Estimated by a model fitted to DFT

film of Ta5N6(0001) on NiTe2(0001)
functional: surrogate r2SCAN+rVV10
work of separation: 2.1 J/m²

film of RuAl(100) on Mo3B2(100)
functional: surrogate r2SCAN+rVV10
work of separation: 5.7 J/m²